{"compound": "La4FeGa", "space_group": "P-1", "system": "neutral La vacancy, La-rich", "method": "ML-r²SCAN", "formation energy [eV]": 1.4}
{"compound": "SeS (10-10)", "space_group": "P3121, trigonal", "method": "ML-r²SCAN+D4", "ionization energy [eV]": 5.5}
{"compound": "monolayer GaTe on Ta(110)", "method": "ML-r²SCAN+rVV10 with HSE06 band edges", "remark": "this method failed a lab check", "electron barrier [eV]": 0.7}
{"compound": "MgTi2Tl6Cr3O17", "space_group": "Cm, monoclinic", "method": "ML-r²SCAN", "static dielectric constant": 29}